Estimates, from a fitted model

ML-estimated resistivity [μΩ cm]
Mn4O, 165
CeTe1.7S0.25, 234
TlPt3, 44.6
YPtIn3.69Zn0.31, 30.7
SmTi9Si2, 137
Al0.3SiPt0.7, 62
LaGaPd2, 47.4
Eu3Re3O11, 340